## O6 Rh3 Zn1 (space group Cmmm), neutral Va$_{O}$ defect
ML-r2SCAN results
change of the net moment by a vacancy: 0.004 μB

## C$_{12}$H$_{19}$O$_4$P (space group P2$_1$), neutral Va$_{O}$ defect
ML-r2SCAN results
change of the net moment by a vacancy: -0.003 μB